| crystal | symmetry | case | theory | remark | ε(0/-) − Ev [eV] |
|---|---|---|---|---|---|
| trigonal CsScTeSe | P-3m1, trigonal | Se-on-Sc antisite defect | ML-r²SCAN+rVV10 with HSE06 band edges | further charges may be stable | 0.50 |
| tetragonal LiBrF4 | I-4, tetragonal | F-on-Br antisite defect | ML-r²SCAN with HSE06 band edges | further charges may be stable | 2.83 |
| NaInAl2Te4 | I422 | Hf on Na's site | ML-r²SCAN+rVV10 with HSE06 band edges | further charges may be stable | 1.64 |
| tetragonal MgGeN2 | I-42d, tetragonal | Li dopant on a Mg site | ML-r²SCAN with HSE06 band edges | further charges may be stable | 1.04 |
| orthorhombic Ca2BiAlSe5 | Cmc2_1, orthorhombic | Mg dopant on an Al site | ML-DD-RSH-CAM | further charges may be stable | 0.11 |
| orthorhombic BiAsTe3 | Pnma, orthorhombic | C dopant on an As site | ML-DD-RSH-CAM | further charges may be stable | 0.12 |
| triclinic ordered Ge0.1875Si0.8125 | P1, triclinic | Zn dopant on a Ge site | ML-r²SCAN with HSE06 band edges | further charges may be stable | 0.14 |
| monoclinic Hg6Te2Se3S | C2/m, monoclinic | Se-on-Hg antisite defect | ML-r²SCAN+rVV10 with HSE06 band edges | further charges may be stable | 0.53 |